Neither calculated nor measured, every value below is a machine-learned model's estimate of what the named method would find. Some random noise has been added.

The ML-predicted r2SCAN+rVV10 value of the work of separation (relaxed, with the impurity staying on whichever surface gives the lower energy) for an interface holding 1.3e15 atoms/cm² of C between Ta(110) and N-ended ε-Fe2N-type Ta2N(11-21) (remark: this method has passed no lab check, and failed one on pairs that react) is 1.88 J/m².
At the ML-predicted r2SCAN level, the segregation energy for an interstitial O atom in the interfacial region of La/SiGe(110) (remark: an idealized interface) is -2.5 eV.
For a substitutional Mg atom placed at the LaSi2 (ThSi2 type)-on-SiGe(001) interface (remark: an idealized interface), the segregation energy at the ML-predicted r2SCAN level of theory is -1.8 eV.
Here the binding energy (drop in energy from two distant neutral defects to one neutral pair) for the Re-on-Zn substitution with substitutional Si on the Se site as its nearest neighbour in ZnSe (F-43m) is given by ML-predicted HSE06 as 3.5 eV.
Modelling one Ti atom in place of a host Zr atom and Cd at a site normally held by Zr on neighbouring sites in zircon, ZrSiO4 with ML-predicted HSE06, one finds that the neutral-state binding energy is 1.3 eV.
For Zn at a site normally held by Si where Zn (hcp) meets Si(111) (remark: an idealized interface), the ML-predicted r2SCAN interface segregation energy (lowest-energy interface site minus semiconductor bulk site) is about -1.1 eV.
In ML-predicted HSE06, the neutral-state binding energy associated with a defect pair in SiGe, ordered as zinc blende (the real alloy is random) with the Cr_i defect next to H on the Ge sublattice is 2.54 eV.
The ML-predicted HSE06 prediction for the pairwise binding energy of a single O atom replacing As in the first coordination shell of an interstitial Cl atom in zinc-blende GaAs (remark: all defects neutral) is about 3.0 eV.
For a system consisting of an interface holding N at an areal density of 3.8 nm^-2 between Pt(111) and rutile-type IrO2(110) (remark: not checked against measurements), the ML-predicted r2SCAN relaxed work of separation (impurity left on the energetically preferred surface) is about 1.0 J/m2.
The predicted work of separation (relaxed separated slabs minus the joined interface, per unit area, with the impurity on its preferred side) for an overlayer of Pt3Sn(111) on V-ended VB2(0001) (aluminium diboride structure) with 7.0 atoms of Cl per square nanometre at the buried interface (remark: this method has passed no lab check, and failed one on pairs that react), using ML-predicted r2SCAN+rVV10, is about 0.6 J/m².
In the ML-predicted r2SCAN description of the TaB2/Si(111) heterointerface hosting the Sc interstitial (remark: an idealized interface), the segregation energy (energy change on moving the dopant from inside the semiconductor to its most stable interface site) is about -2.71 eV.
